ML estimates for real and hypothetical materials (not simulated directly):

Calculations on dilute-limit Zn incorporation in hexagonal Ga in P6_3/mmc with ML-r2SCAN meta-GGA yield a solution enthalpy referenced to the pure solute element of 0.2 eV.